ML-r²SCAN+rVV10 predicts that As11Sb38Si10Te41 glass (remark: a learned potential made the glass) has a formation energy per atom (E_form) of 0.05 eV/atom.
ML-HSE06 predicts that orthorhombic NaTlS2 (Pna2_1) has an estimated electronic band gap of 2.14 eV.
ML-HSE06 with spin–orbit coupling predicts that Hg0.375Cd0.625S/GaSb, pseudomorphic on AlAs0.4375Sb0.5625(001) (remark: this method failed a lab check) has a valence-band offset (Hg0.375Cd0.625S minus GaSb) of -1.63 eV.
ML-r²SCAN+rVV10 predicts that Sb46Se18Te36 glass (remark: a learned potential made the glass) has a formation energy per atom (E_form) of -0.03 eV/atom.
ML-HSE06 predicts that a (0 0 1) slab of perovskite NdLuO3 (from the bulk band edges) (remark: 4f levels left out) has an IP of 6.06 eV.
ML-r2SCAN predicts that orthorhombic Ac6BO6N3 (Cmc2_1) (temperature: 300) has an isotropic average of the lattice thermal conductivity tensor at 300 K without isotopic disorder (phonon Boltzmann equation, r2SCAN meta-GGA) of 1.88 W m⁻¹ K⁻¹.
ML-r2SCAN predicts that tetragonal Sc3NiRh2 (P4/mmm) has a ħω_p of 4.78 eV.
ML-r2SCAN gives a neutral Mn vacancy in MnFe3Si4 (P4/mmm) (Mn-rich) a defect formation enthalpy ΔH_f of 0.84 eV.